Calculated results with some random noise added

4H-SiC, Cl on C's site next to Sc on Si's site; approximate HSE06; binding energy (positive if they attract) (Fermi level at the valence band's top): 1.34 eV
CuAu-I ordered InGaAs2 (P-4m2), Be_Ga-C_As complex, an ordered alloy; approximate HSE06; binding energy evaluated at mid-gap: -0.63 eV
wurtzite GaN, Ca_Ga-Ga_i complex; approximate HSE06; energy released by the reaction Ca_Ga(-1) + Ga_i(+3) → Ca_Ga–Ga_i(+2): 2.97 eV
silicon, Si interstitial in the first coordination shell of one As atom in place of a host Si atom; approximate HSE06 (remark: As_Si–Si_i(-1) has rearranged away from the named sites); binding energy (attraction positive) for As_Si(+1) + Si_i(-1) + e⁻ → As_Si–Si_i(-1): 1.22 eV
α-quartz SiO2, C-on-O substitution and C on the Si sublattice side by side; approximate HSE06; binding energy, neutral complex from neutral partners: 2.73 eV
crystalline InGaZnO4, with Ga and Zn ordered in rows, F on O's site next to N on O's site; approximate HSE06; equilibrium binding energy at the conduction band's bottom: 0.49 eV
hafnon, HfSiO4, vacancy of O next to a vacancy of O; approximate HSE06; defect-pair binding energy for v_O(+2) + v_O(+2) → v_O–v_O(+4): 0.45 eV
monoclinic HfO2 (P21/c), La on Hf's site next to W on Hf's site; approximate HSE06; E_B (neutral): 3.04 eV
zinc-blende GaAs (F-43m), Be on the Ga sublattice next to substitutional Be on the Ga site; approximate HSE06; E_B (neutral): -0.63 eV
MgO (Fm-3m), Li on the Mg site next to a V_Mg vacancy; approximate HSE06; binding energy (positive if they attract) (Fermi level at the conduction band's bottom): -0.38 eV
β-Si3N4, Al_Si-B_Si pair; approximate HSE06 (remark: the host may rearrange around Al_Si–B_Si(+1)); complex binding energy, Al_Si(0) + B_Si(0) + h⁺ → Al_Si–B_Si(+1): 1.4 eV
w-AlN, Ga_Al substitutional defect as a nearest neighbour of B occupying one Al site; approximate HSE06; binding energy (positive if they attract) (B_Al(+1) + Ga_Al(0) → B_Al–Ga_Al(+1)): 0.08 eV
θ-Al2O3, nearest-neighbor pair of interstitial hydrogen and fluorine replacing an oxygen atom; approximate HSE06; pair binding energy for a Fermi level at mid-gap: -0.46 eV
monoclinic ZrO2, Hf on the Zr sublattice adjacent to La substituting for Zr; approximate HSE06; binding energy in the neutral charge state: -0.26 eV
HfZrO4 (Pc), one W atom in place of a host Hf atom adjacent to Sr occupying one Hf site, an ordered alloy; approximate HSE06; Fermi-level-dependent binding energy at mid-gap: 1.15 eV
cubic Sc2O3 (Ia-3), Si occupying one Sc site next to the Mg_Sc substitutional defect; approximate HSE06; energy lowering upon pairing, Mg_Sc(-1) + Si_Sc(+1) → Mg_Sc–Si_Sc(0): 0.04 eV
β-Ga2O3 (C2/m), Be at a site normally held by Ga paired with Be substituting for Ga at nearest-neighbour distance; approximate HSE06 (remark: the host may rearrange around Be_Ga–Be_Ga(+2)); pair binding energy (Be_Ga(+1) + Be_Ga(+1) → Be_Ga–Be_Ga(+2)): 0.43 eV
diamond-cubic Ge (Fd-3m), S_Ge-Sn_Ge complex; approximate HSE06; binding energy for all-neutral constituents: 0.14 eV
quartz-type GeO2, F_O-F_O complex; approximate HSE06; neutral binding energy: 2.18 eV
wurtzite ZnO, N substituting for O next to S replacing an O atom; approximate HSE06 (remark: N_O–S_O can rearrange into a lower defect); neutral complex dissociation energy: 0.44 eV
c-In2O3, Mo_In-N_O pair; approximate HSE06; complex binding energy, Mo_In(+2) + N_O(-1) → Mo_In–N_O(+1): 1.68 eV
zinc-blende GaP (F-43m), vacancy of Ga next to a vacancy of P; approximate HSE06 (remark: v_Ga can rearrange into a lower defect; v_P can rearrange into a lower defect); complex binding energy for total charge 0: 2.53 eV